Machine-learning estimates, not calculations

compound & space group & case & method & remark & result \\
\hline
α-GaN & - & La_Ga-Mg_Ga complex & ML-HSE06 & - & binding energy of the 0 complex 0.65 eV \\
β-Si3N4 & - & Y substituting for Si paired with the Zn_Si substitutional defect at nearest-neighbour distance & ML-estimated HSE06 & - & stabilization energy of the pair in Y_Si(+1) + Zn_Si(0) → Y_Si–Zn_Si(+1) 1.05 eV \\
HfO2 & Pca21 & complex of As at an O site and a Hf vacancy & surrogate HSE06 & - & association energy for As_O(+5) + v_Hf(0) → As_O–v_Hf(+5) 6.75 eV \\
InGaAs2 & P-4m2 & interstitial I atoms with charge +1, ordered zinc-blende & ML-r2SCAN & - & kinetic barrier to long-range diffusion 0.86 eV \\
HfZrO4 & Pc & nearest-neighbour configuration of Mg substituting for Zr and the Si-on-Hf substitution, an ordered alloy & ML-HSE06 & - & fixed-charge binding energy for Mg_Zr(0) + Si_Hf(0) → Mg_Zr–Si_Hf(0) 1.31 eV \\
hafnon, HfSiO4 & - & nearest-neighbour configuration of the Sn_Hf substitutional defect and one Al atom in place of a host Si atom & ML-predicted HSE06 & - & binding energy (positive if they attract) (Al_Si(0) + Sn_Hf(0) → Al_Si–Sn_Hf(0)) 0.21 eV \\
anatase TiO2 & - & 1NN complex of Na occupying one Ti site with the F_O substitutional defect & surrogate HSE06 & - & binding energy of the complex formed via F_O(+1) + Na_Ti(-3) → F_O–Na_Ti(-2) 0.64 eV \\
SiGe, ordered as zinc blende (the real alloy is random) & - & 1NN complex of Be occupying one Si site with the V_Ge defect & ML-HSE06 & shallow levels aren't counted & transition level above valence band (-1/-2) 0.39 eV \\
α-Al2O3 & - & complex of a C_O substitution and a F_i interstitial & surrogate HSE06 & - & binding energy (positive if they attract) (Fermi level at mid-gap) 0.93 eV \\
4H-SiC & - & complex of an interstitial lithium atom and vanadium at the silicon position & surrogate HSE06 hybrid DFT & shallow levels aren't counted & (0/+) thermodynamic transition level above the valence band edge 1.37 eV \\
beta-Ga2O3 & C2/m & F_i-Fe_i complex & surrogate HSE06 & shallow levels aren't counted & ε(0/-1) − E_V 4.12 eV \\
zinc-blende GaSb & F-43m & first-neighbour pair formed by one Hf atom in place of a host Ga atom and the V_Sb defect & estimated HSE06 & - & neutral binding energy 1.28 eV \\
wurtzite AlN & - & complex of a single Sr atom replacing Al and an extra Ni atom between lattice sites at nearest-neighbour separation & ML-HSE06 & - & binding energy associated with Sr_Al(0) + Ni_i(+2) → Sr_Al–Ni_i(+2) 0.86 eV \\
monoclinic ZrO2 & P21/c & Sc on Zr's site next to Zn on Zr's site & ML-predicted HSE06 & - & fixed-charge binding energy (q = -1) 0.53 eV \\
GaAs & - & Li_Ga + V_Ga complex, q = -5, zinc-blende & estimated r2SCAN & - & rate-limiting migration barrier 1.8 eV \\
wurtzite ZnO & P63mc & complex of Si substituting for Zn and an extra, interstitial Li atom & ML-estimated HSE06 & - & binding energy (positive if they attract) (Si_Zn(+2) + Li_i(+1) → Si_Zn–Li_i(+3)) -1.03 eV \\
BAs & F-43m & migration of interstitial Ag, zinc-blende, charge 0 & surrogate HSE06 & - & kinetic barrier to long-range diffusion 1.13 eV \\
rutile GeO2 & - & first-neighbour pair formed by Se substituting for O and a single Mo atom replacing Ge & ML-predicted HSE06 & - & complex binding energy for total charge +1 0.21 eV \\
Si & Fd-3m & Pd on interstitial sites in charge state +2, diamond-cubic & ML-r2SCAN & - & diffusion barrier 0.66 eV \\
sinoite (Si2N2O) & - & S atom occupying a N site beside P at a N site & ML-predicted HSE06 & shallow levels aren't counted & thermodynamic +1/-1 level above the valence band 4.77 eV \\
rhombohedral LaAlO3 & - & B_La substitution next to a V_La vacancy & ML-HSE06 & shallow levels aren't counted & transition level for 0/-1 relative to the VBM 0.72 eV \\
diamond (C) & - & Ca on C's site next to Ge on C's site & ML-HSE06 & - & complex binding energy for total charge 0 2.37 eV \\
hexagonal La2O3 & - & Cl on the O sublattice as a nearest neighbour of interstitial H & ML-estimated HSE06 & shallow levels aren't counted & ε(+2/0) above the valence band maximum 3.25 eV \\
zinc-blende GaP & - & nearest-neighbour pair of interstitial Cl and Ti substituting for Ga & surrogate HSE06 & - & fixed-charge binding energy (q = 0) 0.93 eV \\